Task: estimate the ML-r2SCAN result for the (331) surface of LiIn3Rh2 (space group Fd-3m).
Answer: surface formation energy 1.06 J m⁻²

Task: estimate the ML-r2SCAN+rVV10 with HSE06 band edges result for the ML α-In2Se3 (tetrahedral In down)/VSe2 interface (remark: this method failed a lab check).
Answer: φBn 1.12 eV

Task: estimate the ML-r2SCAN result for Na4Al3Ge3O12Br sodalite.
Answer: low-frequency dielectric constant 4.96

Q: What does ML-HSE06, on the structure from r2SCAN+U give for Mg2MoO4 (space group Fd-3m, #227)?
A: The ε∞ (HSE06) is 3.80.